Estimated by a model fitted to DFT

Calculations on a substitutional Au impurity at the C site neighboring N in an interstitial position in 4H-SiC with surrogate hybrid DFT (HSE06) yield a pairing energy (positive means attraction) for Au_C (q = +1) + N_i (q = 0) -> (Au_C–N_i) (q = +1) of 1.53 eV.

With ML-estimated hybrid DFT (HSE06), we obtain for Co in an interstitial position neighboring a native O interstitial in ferroelectric orthorhombic HfO2 a pairing energy (positive means attraction) for Fermi level at the host's own trapped hole's level of -1 eV.

Calculations on S interstitial migration in C (Fd-3m) (diamond-cubic, q = +1) with ML-predicted DFT (r2SCAN) yield a migration barrier of 2.16 eV.

With surrogate hybrid DFT (HSE06), we obtain for a substitutional As impurity at the Hf site neighboring a substitutional S impurity at the O site in ordered Hf0.5Zr0.5O2 (Pc) (ordered alloy) (remark: shallow levels aren't counted) an ε(3+/5+) − Ev of 1.52 eV.

Calculations on As on O's site next to Li on Zn's site in InGaZnO4 (P2/m) (an ordered alloy) with surrogate hybrid DFT (HSE06) (remark: shallow levels aren't counted) yield an ε(2+/4+) − Ev of 1.33 eV.

Calculations on a N-on-B antisite defect neighboring a vacancy on the N sublattice in hexagonal BN with estimated hybrid DFT (HSE06) yield a pairing energy (positive means attraction) for neutral defects of 2.97 eV.

Calculations on a vacancy on the In sublattice neighboring Cl in an interstitial position in bixbyite In2O3 with ML-estimated hybrid DFT (HSE06) (remark: shallow levels aren't counted) yield an ε(2-/+) − Ev of 1.79 eV.

With ML-hybrid DFT (HSE06), we obtain for As on Ga's site next to Sc on Ga's site in zinc-blende GaAs (F-43m) a pairing energy (positive means attraction) for EF at midgap of 0.05 eV.